These calculated values have been blurred a little, so none is exact.

Density functional theory with approximate r2SCAN meta-GGA puts the ΔE_seg (In0.5Ga0.5As bulk → interface) for C incorporated on the As sublattice at the In0.5Al0.5As-on-In0.5Ga0.5As(001) interface (sheet concentration of 0.72×10¹⁴ atoms/cm²) at -0.20 eV.
The predicted VBO (SiC − GeAsSe) for a 4H silicon carbide (11-20)/GeAsSe(001) junction, using approximate r2SCAN+rVV10 with HSE06 band edges, is 0.88 eV.
Modelling the V_N-C_N complex in w-AlN with approximate r2SCAN meta-GGA, one finds that the (0/−) thermodynamic transition level above the valence band edge is 4.34 eV.
For reference, the approximate HSE06 with spin–orbit coupling VBO (Hg0.1875Mg0.8125Se0.1875Te0.8125 − CdTe) for the Hg0.1875Mg0.8125Se0.1875Te0.8125/cadmium telluride heterojunction on a (001) CdTe substrate is -0.42 eV.
The entry for lithium triborate (210) with a Cu3Al(001) overlayer (remark: this method failed a lab check: a barrier's change between two metals on one substrate) records the approximate r2SCAN+rVV10 with HSE06 band edges hole Schottky barrier as 5.50 eV.
In approximate r2SCAN+rVV10 with HSE06 band edges, the VBO (Ca(OH)2 − AlOCl) associated with a vertical aluminum oxychloride/calcium hydroxide heterostructure of monolayers (remark: this method failed a lab check: barrier for holes) is about 2.92 eV.
The short answer is that the approximate r2SCAN+rVV10 with HSE06 band edges VBO (WTeS − MoSeS) for a vertical molybdenum sulfide selenide/WTeS heterostructure of monolayers (remark: this method failed a lab check: barrier for holes) is about 0.6 eV.
In the case of CrFe on amorphous Al2O3 (remark: a learned potential made the glass), the work of separation W_sep without relaxation from approximate r2SCAN meta-GGA is 2.85 J m-2.
Our approximate r2SCAN meta-GGA estimate of the solute energy within Al0.5Ga0.5As referenced to that within GaAs for Si replacing Al or Ga at the interface of Al0.5Ga0.5As grown on GaAs(001) (sheet concentration of 1.56×10¹⁴ atoms/cm²) is about -0.05 eV.
This section concerns the H_i-V_In complex in InGaZnO4 (P2/m, modeled as an ordered alloy) (remark: the host may rearrange around v_In–H_i(+1)), whose (+/−) thermodynamic transition level below the conduction band edge in approximate HSE06 hybrid DFT is 1.9 eV.
Within approximate r2SCAN meta-GGA, the upper-bound estimate of the three-dimensional migration energy barrier for N migration by the interstitial mechanism in LiTaO3 (R3c, rhombohedral, charge +3) comes to 1.2 eV.
Density functional theory with approximate HSE06 hybrid DFT puts the migration barrier for 3D diffusion for V_In-mediated Ti_In diffusion in bixbyite In2O3 (charge state -2) (remark: The lowest form's or the saddle's largest moves, in the smaller cell and then in HSE06, add up to over 0.8 Å, so HSE06's value is less sure) at about 2.61 eV.
